Estimates from a network trained on simulations for materials that may not exist (not simulated directly):

We ran an ML model of a learned potential on amorphous La66S26Y8 oxide and found that its density ρ is 5.40 g/cm3.
We ran an ML model of a learned potential on non-crystalline Mg0.59Si0.41O1.189N0.147 and found that its density ρ is 2.77 g/cm3.
When non-crystalline Ga15Ge9Te76 is calculated with an ML model of a learned potential, the density ρ is 5.39 g/cm3.
We ran an ML model of a learned potential on amorphous Ge7Si16Sb3Se59S15 and found that its density ρ is 3.30 g/cm3.
We ran an ML model of a learned potential on non-crystalline Si0.57Ti0.36Sr0.07O1.068N0.575 and found that its density ρ is 3.31 g/cm3.
We ran an ML model of a learned potential on non-crystalline Sb10Ge7Se44Te39 and found that its density ρ is 5.08 g/cm3.
We ran an ML model of a learned potential on amorphous Sb52Sr26Al22 oxide and found that its density ρ is 4.26 g/cm3.
When non-crystalline 47.3SiO2–22.9Al2O3–16.8Ta2O5–13Sc2O3 (mol%) is calculated with an ML model of a learned potential, the density ρ is 3.97 g/cm3.
When amorphous Sb28Si57S15 is calculated with an ML model of a learned potential, the density ρ is 4.02 g/cm3.
We ran an ML model of a learned potential on non-crystalline Si0.58Ta0.35Sc0.07O1.303N0.558 and found that its density ρ is 4.60 g/cm3.
We ran an ML model of a learned potential on amorphous Si42Mg32Ta26 oxynitride with 40% N and found that its density ρ is 4.65 g/cm3.
When non-crystalline Ta0.71Si0.29O1.46N0.596 is calculated with an ML model of a learned potential, the density ρ is 6.02 g/cm3.
We ran an ML model of a learned potential on non-crystalline 98SiO2–2La2O3 (mol%) and found that its density ρ is 2.33 g/cm3.
We ran an ML model of a learned potential on non-crystalline 73.4TeO2–17.7Y2O3–8.9Al2O3 (mol%) and found that its density ρ is 4.62 g/cm3.
When non-crystalline Ge39Si4Se57 is calculated with an ML model of a learned potential, the density ρ is 4.40 g/cm3.
When amorphous Si42Ti29Al29 oxide is calculated with an ML model of a learned potential, the density ρ is 2.76 g/cm3.
When non-crystalline 71.9SiO2–24SrO–4.2Y2O3 (mol%) is calculated with an ML model of a learned potential, the density ρ is 3.03 g/cm3.
When non-crystalline As27Ge19Ga12S38Te4 is calculated with an ML model of a learned potential, the density ρ is 3.88 g/cm3.
When amorphous Si88Y7Ti5 oxide is calculated with an ML model of a learned potential, the density ρ is 2.35 g/cm3.
When non-crystalline Ge41Sb21Se22Te16 is calculated with an ML model of a learned potential, the density ρ is 5.23 g/cm3.
When non-crystalline Ga12Ge8S80 is calculated with an ML model of a learned potential, the density ρ is 2.40 g/cm3.
We ran an ML model of a learned potential on non-crystalline As28Se72 and found that its density ρ is 4.21 g/cm3.
When non-crystalline As32Ge10Ga15S43 is calculated with an ML model of a learned potential, the density ρ is 3.66 g/cm3.
When non-crystalline 47.7SrO–38.6SiO2–13.6La2O3 (mol%) is calculated with an ML model of a learned potential, the density ρ is 4.41 g/cm3.
When amorphous Si95Sc5 oxynitride with 9% N is calculated with an ML model of a learned potential, the density ρ is 2.34 g/cm3.
When non-crystalline Ge55Si12Se15S18 is calculated with an ML model of a learned potential, the density ρ is 4.01 g/cm3.
We ran an ML model of a learned potential on non-crystalline 62.1SiO2–24.8Y2O3–13.1Al2O3 (mol%) and found that its density ρ is 3.50 g/cm3.
We ran an ML model of a learned potential on amorphous Si50Mg28Sc22 oxynitride with 39% N and found that its density ρ is 3.04 g/cm3.
When non-crystalline 93SiO2–7MgO (mol%) is calculated with an ML model of a learned potential, the density ρ is 2.21 g/cm3.
When amorphous As41Te46Se13 is calculated with an ML model of a learned potential, the density ρ is 5.16 g/cm3.
We ran an ML model of a learned potential on amorphous Si81Mg19 oxynitride with 20% N and found that its density ρ is 2.52 g/cm3.
When non-crystalline Ge16Ga25As9Se31Te19 is calculated with an ML model of a learned potential, the density ρ is 4.83 g/cm3.